Rough figures, taken from calculations and perturbed at random

approximate DFT-HSE06 run on diamond cubic Si, substitutional Sb next to substitutional Au finished: binding energy (positive if they attract) (between neutral defects) = 1.55 eV
approximate DFT-HSE06 run on monoclinic HfO2 in P2_1/c, Nb-for-Hf substitution next to a C-for-O substitution (remark: C_O–Nb_Hf(+5) may not be converged) finished: binding energy (positive if they attract) (C_O(+4) + Nb_Hf(+1) → C_O–Nb_Hf(+5)) = -0.5 eV
approximate DFT-HSE06 run on wurtzite GaN, vacant N site next to a P-for-N substitution finished: binding energy (positive if they attract) (P_N(0) + v_N(+3) → P_N–v_N(+3)) = 0.14 eV
approximate DFT-HSE06 run on 3C-SiC, vacant Si site next to a B-for-C substitution (remark: B_C–v_Si(-1) can rearrange into a lower defect; v_Si can rearrange into a lower defect) finished: binding energy (positive if they attract) (B_C(-1) + v_Si(0) → B_C–v_Si(-1)) = 1.48 eV
approximate DFT-HSE06 run on beta-Ga2O3 in C2/m, C on O's site next to Ca on Ga's site finished: binding energy (positive if they attract) (C_O(-1) + Ca_Ga(-1) → C_O–Ca_Ga(-2)) = -1.32 eV
approximate DFT-HSE06 run on ordered Hf0.5Zr0.5O2 in Pc, Sc-for-Hf substitution next to an Al-for-Zr substitution, ordered alloy (remark: Al_Zr–Sc_Hf can rearrange into a lower defect) finished: binding energy (positive if they attract) (Al_Zr(-1) + Sc_Hf(-1) → Al_Zr–Sc_Hf(-2)) = -0.09 eV
approximate DFT-HSE06 run on low quartz (SiO2), H at an interstitial site next to a Mg-for-Si substitution (remark: Mg_Si–H_i(-3) is lower with its parts further apart; the host may rearrange around Mg_Si–H_i(-3); Mg_Si–H_i(-3) may not be converged) finished: binding energy (positive if they attract) (Mg_Si(-2) + H_i(-1) → Mg_Si–H_i(-3)) = -1.47 eV
approximate DFT-HSE06 run on theta-Al2O3, F-for-O substitution next to a F-for-O substitution finished: binding energy (positive if they attract) (F_O(-1) + F_O(+1) → F_O–F_O(0)) = 1.18 eV
approximate DFT-HSE06 run on wurtzite AlN, H at an interstitial site next to H at an interstitial site finished: binding energy (positive if they attract) (H_i(-1) + H_i(+1) → H_i–H_i(0)) = 1.62 eV